Compound & Space group & Theory & Mean interband ε2 from 800 to 2500 nm \\
\hline
cubic Sr$_{4}$Ag & Pm$\bar{3}$m & ML-r2SCAN & 26 \\